Calculated results with some random noise added

Task: estimate the approximate HSE06 result for O_i-Ge_Al in alpha-aluminium oxide in R-3c.
Answer: binding energy Eb (positive means attraction) for (Ge_Al-O_i) (q = -1) from Ge_Al (q = +1) + O_i (q = -2) 0.94 eV